## crystalline Ru₃Mn electrode on a-Al₂O₃
ML-r2SCAN meta-GGA results
remark: a learned potential made the glass; this method failed a lab check
effective metal work function: 4.67 eV

## largely disordered HfPb electrode on a-ZrO₂
ML-r2SCAN meta-GGA results
remark: a learned potential made the glass; this method failed a lab check
effective metal work function: 3.59 eV

## crystalline Zr3NbC4 on amorphous SiO2
ML-r2SCAN meta-GGA results
remark: a learned potential made the glass; this method failed a lab check
effective metal work function: 3.95 eV

## CoRu electrode on a-ZrO₂
ML-r2SCAN meta-GGA results
remark: a learned potential made the glass; this method failed a lab check
effective metal work function: 4.48 eV

## Lu₃Pd electrode on a-HfO₂, with 7 interfacial O atoms per nm²
ML-r2SCAN meta-GGA results
remark: a learned potential made the glass; this method failed a lab check
effective metal work function: 3.34 eV

## Ti3Fe on amorphous ZrO2
ML-r2SCAN meta-GGA results
remark: a learned potential made the glass; this method failed a lab check
effective metal work function: 3.73 eV

## LuOs electrode on a-HfO₂
ML-r2SCAN meta-GGA results
remark: a learned potential made the glass; this method failed a lab check
effective metal work function: 3.41 eV

## crystalline AuMo electrode on a-ZrO₂
ML-r2SCAN meta-GGA results
remark: a learned potential made the glass; this method failed a lab check
effective metal work function: 4.29 eV